Surrogate-model predictions for real and hypothetical materials (not simulated directly)

| formula | space group | case | method | conduction-band effective mass [m_e] |
|---|---|---|---|---|
| Sr2TeAt2 | P-3m1 | - | ML-r2SCAN+rVV10 | 0.49 |
| AuHgCuSiS₄ | I4̄ | - | ML-r2SCAN+rVV10 | 0.152 |
| Ga₁₆CaHg₇O₃₂ | P4̄3m | carriers: electrons | ML-HSE06 with spin-orbit coupling where it matters, over all directions | 0.226 |
| (NH4)3Ga2(VO4)3 | C2/c | - | ML-r2SCAN | 13.0 |
| RbTaTeO6 | Imma | - | ML-r2SCAN | 0.72 |
| MgBi2 | I4122 | - | ML-r2SCAN+rVV10 | 0.122 |
| CeK₂Br₂Cl₄ | C2/m | - | ML-r2SCAN+rVV10 | 48 |
| InSbSe₃ | Cmc2₁ | - | ML-r2SCAN+rVV10 | 0.34 |